Machine-learning estimates, not calculations

cubic copper(I) chloride (110)/hexagonal manganese telluride (101̄2) junction
functional: ML-estimated r²SCAN+rVV10
work of separation: 0.4 J/m^2

I4/mcm Ta2Si(211) on R-3m RbErO2(10-14)
functional: ML-estimated r²SCAN+rVV10
remark: this method failed a lab check: work of separation
work of separation: 1.3 J/m^2